Estimates, from a fitted model

# ML-estimated band gap [eV]; ML-estimated bulk modulus [GPa]; ML-estimated heat of formation [eV/at.]; ML-estimated thermal conductivity [W/(m K)]; ML-estimated atomic volume [Å³]
B2Se4Sr: 2.9, 33.7, -0.8, 1.9, 22.7
Cl3La3S6W: 2.3, 55, -2.0, 0.9, 23.5
BiOSmZn: 0.69, 73, -1.7, 1.9, 21.0
Ag3S4Sb: 1.5, 41.0, -0.17, 0.49, 23.6
Ba0.83Sr0.17Si2: 1.2, 36.3, -0.47, 5.2, 26.8
Mg0.8Ni0.2O: 4.5, 163, -2.7, 17, 9.26
GaGeKS4: 3.3, 22.4, -0.9, 1.6, 25.4
Cu0.15Li0.85GaO2: 3.1, 107, -2.2, 5.8, 10.52
BiClO3Sr2: 3.3, 48.2, -2.5, 1.6, 19.76
Cs3NaNb2S11: 2.2, 17.6, -1.0, 0.8, 28.6
BaIn2Se0.8S3.2: 2.9, 34.3, -1.3, 1.0, 28.0
Ga2MgSeTe3: 2.0, 33.0, -0.69, 1.8, 29.6
S0.4Se0.6As: 1.9, 13.9, -0.15, 1.0, 25.7
Si0.75Ge0.25O2: 7.3, 44.6, -2.9, 4.5, 12.77
Lu0.75Yb0.25VO4: 3.6, 147, -3.2, 5.2, 12.95
NaSbC0.99Ba0.01O2F3: 4.8, 24.7, -2.1, 1.3, 14.22
PrSe3Sm: 1.5, 69, -2.2, 1.1, 26.2
In0.03Ga0.97As: 1.4, 72, -0.40, 20, 22.8
GeTe0.95Sb0.05 (#225): 0.60, 39.3, -0.18, 1.9, 27.2
AgAl0.98Sn0.02S2: 3.2, 71, -0.9, 0.9, 21.0
Sb2W0.08Mo0.92O6: 2.2, 47.6, -1.7, 2.2, 14.15
NaSe2Ta: 1.0, 73, -1.1, 3.6, 20.0
Ga2O6Zn3 (#9): 3.3, 154, -2.0, 15, 11.53
Mg0.85V0.15Cd4O5: 2.7, 146, -1.7, 3.9, 12.49